Surrogate-model predictions

Formula & Space group & System & Method & Result \\
\hline
α-Al2O3 & - & defect pair of Fe in an interstitial position and vanadium in an interstitial position & ML-HSE06 & binding energy (positive if they attract) (between neutral defects) 1.04 eV \\
m-HfO2 & - & Mo_Hf-Sn_Hf pair & surrogate HSE06 & binding energy (positive if they attract) (Mo_Hf(0) + Sn_Hf(-2) → Mo_Hf–Sn_Hf(-2)) 0.12 eV \\
diamond-cubic Ge & Fd-3m & Te on Ge's site next to interstitial O & surrogate HSE06 & binding energy (positive if they attract) (Te_Ge(+2) + O_i(0) → Te_Ge–O_i(+2)) 0.11 eV \\
4H-SiC & P63mc & Li on Si's site next to a vacancy of Si & estimated HSE06 & binding energy (positive if they attract) (Fermi level at the conduction band's bottom) -2.41 eV \\